Estimates for ideal, clean interfaces

ML-estimated r²SCAN+rVV10 gives a Mo₅Si₃(100) [I4/mcm]/Al(111) [Fm3̄m] stack an ideal work of separation of 3.79 J m⁻².
ML-estimated r²SCAN+rVV10 predicts that an Ir(111) [Fm3̄m]/La₂O₂S(0001) [P3̄m1] stack (remark: this method failed a lab check: work of separation) has an ideal work of separation of 1.4 J m⁻².
ML-estimated r²SCAN+rVV10 predicts that a DyCl₃(001) [Cmcm]/Cu₃AsS₄(010) [Pmn2₁] stack has an ideal work of separation of 0.25 J m⁻².
ML-estimated r²SCAN+rVV10 predicts that a NbN(101̄1) [P6̄m2]/ZrSi₂(010) [Cmcm] stack has an ideal work of separation of 4.16 J m⁻².